Estimates, from a fitted model

ML-estimated band-gap energy [eV]:
La2.6Ca0.4OsO7 = 1.23
EuAgGeCS6 = 2.04
Bi2IS4Sc = 1.27
Na2ZnS2 = 3.56
Sb2Se2.25O0.75 = 1.24
Na2P2PdSe6 = 1.76
CdGa3.68Al0.32As4S = 1.55
KBi2Se3Br = 1.05
NiScCuS3 = 0.86
Er2Fe2Cl2O5 = 1.96
Eu0.99Yb0.01H2 = 1.77
EuICl = 3.07
Cu1.89Bi0.11O = 2.22
Co1.92O0.99I0.0252Br0.0648 = 1.42
MgN2C2Se1.94S0.06 = 4.02
Ba(LaTe2)2 = 1.48
BaFS0.97Se0.03 = 2.62
Fe1.08Te0.83Se0.17 (space group No. 129) = 0.48
GaP0.74Sb0.26 = 1.75
Cs3Ta0.94As0.06O8 = 3.96
RbCoI3 = 2.15
NiGeS3 = 1.55
Ca2MgRhO6 = 0.97
CsY(TeO3)2 = 3.64
GaAs0.99Bi0.01 = 1.29
KBaGaS3 = 3.66
BaYbO3 = 3.95
CsLi2Sb = 1.40
Cs3B7O12 (space group No. 2) = 6.54
Dy4Se1.8Te1.2S4 = 1.57
Ti3P2O9 = 2.17
NaGaSi3Se8 = 2.83